Machine-learning estimates (not simulated directly):

Compound & Method & Remark & Separation work [J m-2] \\
\hline
AgMg(110)/Ca-ended CaSnO$_3$(010) (orthorhombic perovskite type) & ML-r2SCAN+rVV10 & this method failed a lab check & 0.95 \\
Co(0001) on LiCl(001) (rock salt structure) & ML-r2SCAN+rVV10 & this method failed a lab check & 0.43 \\
Co(0001) on SrF2(110) (fluorite structure) & ML-r2SCAN+rVV10 & this method failed a lab check & 0.50 \\
Pt(001)/WO$_2$(100) (tugarinovite type) & ML-r2SCAN+rVV10 & this method failed a lab check & 2.22 \\
Sn(100)/LaInO$_3$(010) (orthorhombic perovskite type) & ML-r2SCAN+rVV10 & this method failed a lab check & 1.63 \\
Na(110)/SiC(110) (zinc blende structure) & ML-r2SCAN+rVV10 & this method failed a lab check & 1.34 \\
Nb(110)/MgWO$_4$(010) (wolframite type) & ML-r2SCAN+rVV10 & this method failed a lab check & 1.48 \\
Pd(111)/Sn-ended Ti$_2$SnC(0001) (211 MAX type) & ML-r2SCAN+rVV10 & this method failed a lab check & 3.42 \\
Pt3Sn(111) on ZnWO4(010) (wolframite structure) & ML-r2SCAN+rVV10 & this method failed a lab check & 0.76 \\
AgMg(110)/CaZrO$_3$(001) (orthorhombic perovskite type) & ML-r2SCAN+rVV10 & this method failed a lab check & 1.15 \\
Rh(001)/Ga$_2$O$_3$(01−12) (corundum structure) & ML-r2SCAN+rVV10 & this method failed a lab check & 2.04 \\
Ru(0001) on SiO2(111) (α-cristobalite structure) & ML-r2SCAN+rVV10 & this method failed a lab check & 0.93 \\
Pb(001)/Ti-ended Ti$_3$AlC$_2$(0001) (312 MAX type) & ML-r2SCAN+rVV10 & this method failed a lab check & 2.61 \\
CuPd(110)/In$_2$O$_3$(11−20) (corundum structure) & ML-r2SCAN+rVV10 & this method failed a lab check & 1.59 \\
Rh(001)/W$_2$C(101) (ζ-Fe2N type) & ML-r2SCAN+rVV10 & this method failed a lab check & 4.94 \\
Fe(110)/LaScO$_3$(100) (orthorhombic perovskite type) & ML-r2SCAN+rVV10 & this method failed a lab check & 1.80 \\